Calculated results with some random noise added

Q: What does approximate HSE06 give for substitutional chlorine on the oxygen sublattice paired with a magnesium atom occupying a gallium site in monoclinic Ga2O3?
A: The complex binding energy, Cl_O(+1) + Mg_Ga(-1) → Cl_O–Mg_Ga(0) is 0.59 eV.

Q: What does approximate HSE06 give for the Al_Ge-Si_Ge complex in diamond-cubic Ge (Fd-3m)?
A: The pair binding energy for a Fermi level at the conduction band's bottom is 0.05 eV.

Task: estimate the approximate HSE06 result for the N_O-P_Si complex in zircon, ZrSiO4 (remark: N_O–P_Si(+5) may not be converged; the host may rearrange around N_O–P_Si(+5); the host may rearrange around N_O(+4)).
Answer: association energy for N_O(+4) + P_Si(+1) → N_O–P_Si(+5) -1.64 eV

Task: estimate the approximate HSE06 result for Be on the B site paired with Mg on the B site in c-BN.
Answer: energy released by the reaction Be_B(-1) + Mg_B(0) → Be_B–Mg_B(-1) 0.85 eV

Q: What does approximate HSE06 give for N on O's site next to Si on Zr's site in monoclinic ZrO2 (P21/c)?
A: The energy released by the reaction N_O(+2) + Si_Zr(0) → N_O–Si_Zr(+2) is 1.51 eV.

Q: What does approximate HSE06 give for As occupying one C site paired with Ge on the C sublattice at nearest-neighbour distance in C (Fd-3m) (remark: As_C–Ge_C(-1) has rearranged away from the named sites; the host may rearrange around As_C–Ge_C(-1))?
A: The binding energy associated with As_C(0) + Ge_C(0) + e⁻ → As_C–Ge_C(-1) is -0.18 eV.

Task: estimate the approximate HSE06 result for the N_P-P_In pair in zinc-blende InP.
Answer: binding energy evaluated at mid-gap -0.13 eV

Task: estimate the approximate HSE06 result for silicon replacing a hafnium atom next to zirconium substituting for hafnium in m-HfO2.
Answer: binding energy (positive if they attract) (Si_Hf(+1) + Zr_Hf(0) → Si_Hf–Zr_Hf(+1)) 0.08 eV

Q: What does approximate HSE06 give for Cu on Ga's site next to O on As's site in zinc-blende GaAs?
A: The binding energy, neutral complex from neutral partners is 1.92 eV.

Task: estimate the approximate HSE06 result for the P_Si substitutional defect with Ga at a site normally held by Si as its nearest neighbour in silicon.
Answer: binding energy (positive if they attract) (between neutral defects) 2.25 eV

Task: estimate the approximate HSE06 result for Si on Ga's site next to Sn on In's site in InGaZnO4 (P2/m) (an ordered alloy).
Answer: pair binding energy (Si_Ga(+1) + Sn_In(+1) → Si_Ga–Sn_In(+2)) -0.3 eV

Task: estimate the approximate HSE06 result for Mg at a site normally held by Al and the Ca_Al substitutional defect side by side in α-Al2O3.
Answer: binding energy of the pair in charge state -1 0.58 eV

Q: What does approximate HSE06 give for a vacant Ca site adjacent to a single H interstitial in fluorite CaF2?
A: The binding energy with the Fermi level at mid-gap is 2.43 eV.

Q: What does approximate HSE06 give for the Cd_Ga-H_i pair in zinc-blende GaP?
A: The binding energy in the neutral charge state is 2.92 eV.

Q: What does approximate HSE06 give for the first-neighbour pair formed by Ga on the Al sublattice and the H interstitial in wurtzite AlN?
A: The reaction energy gain for Ga_Al(0) + H_i(-1) → Ga_Al–H_i(-1) is 0 eV.

Q: What does approximate HSE06 give for the nearest-neighbour configuration of Te occupying one As site and the Ga monovacancy in In0.5Ga0.5As, with In and Ga in alternate (001) planes (the real alloy is mostly random) (remark: v_Ga can rearrange into a lower defect)?
A: The binding energy (positive if they attract) (Te_As(+1) + v_Ga(-2) → Te_As–v_Ga(-1)) is 0.92 eV.

Q: What does approximate HSE06 give for a single H interstitial with one C atom in place of a host As atom as its nearest neighbour in zinc-blende AlAs (F-43m)?
A: The charge-conserving binding energy for C_As(-1) + H_i(-1) → C_As–H_i(-2) is 0.47 eV.

Task: estimate the approximate HSE06 result for a complex of Li on the Zn site and Mg substituting for Zn in wurtzite ZnO (remark: a level of Li_Zn(0) may be missing; Li_Zn probably holds its hole too weakly here).
Answer: fixed-charge binding energy for Li_Zn(0) + Mg_Zn(0) → Li_Zn–Mg_Zn(0) 0.31 eV

Q: What does approximate HSE06 give for W on Hf's site next to Y on Hf's site in Hf0.5Zr0.5O2 in hafnia's polar orthorhombic form, with Hf and Zr in alternate (001) planes?
A: The binding energy (positive if they attract) (W_Hf(-1) + Y_Hf(-1) → W_Hf–Y_Hf(-2)) is 0.17 eV.

Q: What does approximate HSE06 give for Li on Be's site next to interstitial H in wurtzite BeO?
A: The binding energy of the complex formed via Li_Be(-1) + H_i(+1) → Li_Be–H_i(0) is 1.24 eV.

Q: What does approximate HSE06 give for S occupying one C site immediately neighbouring C at an interstitial site in 4H-SiC (P63mc) (remark: S_C–C_i(-1) has rearranged away from the named sites)?
A: The binding energy (positive if they attract) (S_C(0) + C_i(-1) → S_C–C_i(-1)) is 2.98 eV.

Task: estimate the approximate HSE06 result for a nearest-neighbor pair of Zn at a Cu site and substitutional Cl on the O sublattice in cuprite Cu2O (remark: Cl_O–Zn_Cu(+2) is lower with its parts further apart).
Answer: defect-pair binding energy for Cl_O(+1) + Zn_Cu(+1) → Cl_O–Zn_Cu(+2) -0.36 eV

Q: What does approximate HSE06 give for a complex of Ge replacing an In atom and a F_i interstitial in bixbyite In2O3 (remark: Ge_In–F_i can rearrange into a lower defect; F_i can rearrange into a lower defect)?
A: The pair binding energy at total charge +1 is 0.44 eV.

Task: estimate the approximate HSE06 result for Nb occupying one Mo site immediately neighbouring the F-on-S substitution in 2H-MoS2.
Answer: binding energy of the neutral pair 1.63 eV

Task: estimate the approximate HSE06 result for Ca on Ga's site next to Sn on Ga's site in alpha-GaN.
Answer: neutral-state association energy 2.74 eV

Task: estimate the approximate HSE06 result for a nearest-neighbor pair of germanium in place of one silicon atom and carbon replacing an oxygen atom in α-quartz SiO2 (remark: C_O–Ge_Si can rearrange into a lower defect).
Answer: binding energy associated with C_O(0) + Ge_Si(0) → C_O–Ge_Si(0) 0.54 eV

Q: What does approximate HSE06 give for the N_O substitutional defect paired with the V_O defect at nearest-neighbour distance in orthorhombic Si2N2O?
A: The stabilization energy of the pair in N_O(0) + v_O(+1) → N_O–v_O(+1) is 0.93 eV.

Q: What does approximate HSE06 give for the V_Zn-V_Zn pair in cubic ZnTe (remark: the host may rearrange around v_Zn–v_Zn(0); v_Zn–v_Zn can rearrange into a lower defect)?
A: The complex binding energy, v_Zn(0) + v_Zn(0) → v_Zn–v_Zn(0) is 1.16 eV.

Task: estimate the approximate HSE06 result for a complex of the Sn vacancy and a H_i interstitial in rutile SnO2 (P42/mnm) (remark: v_Sn–H_i(+1) can rearrange into a lower defect; the host may rearrange around v_Sn–H_i(+1); v_Sn–H_i can rearrange into a lower defect; v_Sn(0) can rearrange into a lower defect; the host may rearrange around v_Sn(0); v_Sn can rearrange into a lower defect).
Answer: binding energy (positive if they attract) (v_Sn(0) + H_i(+1) → v_Sn–H_i(+1)) 2.38 eV